Estimated by a model fitted to DFT

We ran ML-predicted HSE06 on S on Si's site next to interstitial O in 4H-SiC (remark: shallow levels aren't counted) and found that its +2/0 thermodynamic level below the CBM is 1.95 eV.

We ran ML-HSE06 on a complex of Ag on the Sr site and Li on the Sr site in tetragonal SrTiO3 and found that its binding energy in the neutral charge state is 0.32 eV.

When a V_O vacancy next to a Na atom at an interstitial site in alpha-quartz SiO2 is calculated with ML-HSE06, the Fermi-level-dependent binding energy at the valence band's top is -1.63 eV.

We ran ML-predicted HSE06 on a complex of chlorine substituting for silicon and a C_i interstitial in silicon and found that its binding energy (Fermi level at the valence band's top) is 1.68 eV.

We ran surrogate r2SCAN on tantalum migration by the interstitial mechanism in In2O3 (Ia-3) (bixbyite, charge +3) and found that its rate-limiting migration barrier is 1.89 eV.

When P on As's site next to interstitial H in zinc-blende GaAs is calculated with ML-HSE06 (remark: shallow levels aren't counted), the ε(+1/-1) measured down from the conduction band edge is 0.42 eV.

When Ar on interstitial sites with charge 0 in HfSiO4 (zircon-type) is calculated with ML-HSE06, the activation energy for migration is 0.18 eV.

When a nearest-neighbor pair of an extra, interstitial H atom and Fe substituting for Hf in monoclinic HfO2 is calculated with surrogate HSE06 (remark: shallow levels aren't counted), the transition level for +1/0 relative to the VBM is 0.86 eV.